Estimated by a model fitted to DFT

* Pm-3m ErMg(110) on I4/m Ti5Te4(100): estimated r²SCAN+rVV10 interfacial work of separation 1.46 J m⁻²
* HoRh(111) (Pm-3m) covered by ScSi(010) (Cmcm): estimated r²SCAN+rVV10 interfacial work of separation 3.01 J m⁻²
* Pm-3m TiRe(100) on P-3m1 Ge2Sb2Te5(0001): estimated r²SCAN+rVV10 (remark: this method failed a lab check: work of separation) interfacial work of separation 2.36 J m⁻²
* BaCu2Se2(101) (Pnma) covered by BaPd(010) (Cmcm): estimated r²SCAN+rVV10 (remark: this method failed a lab check: work of separation) interfacial work of separation 0.95 J m⁻²